At the ML-r²SCAN level, ScTi5NbN7 in R-3m shows a volume of 9.81 Å³ per atom.

At the ML-r2SCAN+rVV10 level, CuMnSe in Pnma shows a volume of 17.3 Å³ per atom.